Rough figures, taken from calculations and perturbed at random.

We report the approximate DFT (r2SCAN) vacancy formation energy E_f for Rh-vacancy-assisted migration of Rh-site Ge in metallic rhodium as 1.45 eV.
With approximate DFT (r2SCAN), the vacancy formation energy E_f for Rh-vacancy-assisted migration of Rh-site Ga in metallic rhodium is about 1.80 eV.
For Au migration by the vacancy mechanism in Rh (Fm-3m, fcc, on Rh's site, paired with a vacancy of Rh), we find the approximate DFT (r2SCAN) vacancy formation energy E_f to be about 2.37 eV.
Within the approximate DFT (r2SCAN) approximation, the vacancy formation energy E_f for Nb-vacancy-assisted migration of Nb-site Sn in niobium metal takes the value 2.76 eV.
For reference, the approximate DFT (r2SCAN) vacancy formation energy E_f for Ti-vacancy-assisted migration of Ti-site Mn in hcp titanium is about 2.02 eV.
For the vacancy formation energy E_f for Ti-vacancy-assisted migration of Ti-site Sn in hcp titanium, the approximate DFT (r2SCAN) value is about 2.27 eV.
In the case of W-vacancy-assisted migration of W-site Ti in wolfram, the vacancy formation energy E_f from approximate DFT (r2SCAN) is 3.4 eV.
Based on approximate DFT (r2SCAN), the vacancy formation energy E_f for Mo-vacancy-assisted migration of Mo-site Zr in molybdenum is estimated at 3.43 eV.
The approximate DFT (r2SCAN) result for the vacancy formation energy E_f of Al-vacancy-assisted migration of Al-site In in aluminium is 0.7 eV.
The vacancy formation energy E_f obtained with approximate DFT (r2SCAN) for Nb-vacancy-assisted migration of Nb-site Au in niobium metal is 3.01 eV.
The value we adopt for the approximate DFT (r2SCAN) vacancy formation energy E_f of Ag-vacancy-assisted migration of Ag-site Ga in elemental silver is 0.77 eV.
Method: approximate DFT (r2SCAN); property: vacancy formation energy E_f; structure: Pt-vacancy-assisted migration of Pt-site Ag in platinum; value: 1.0 eV.
The approximate DFT (r2SCAN) result for the vacancy formation energy E_f of Ag-vacancy-assisted migration of Ag-site Zr in elemental silver is about 0.87 eV.
